# Surrogate-model predictions for real and hypothetical materials (not simulated directly)

[ML-r2SCAN+rVV10] C8H6AgF6N4P (Fdd2): enthalpy of formation = -0.71 eV atom⁻¹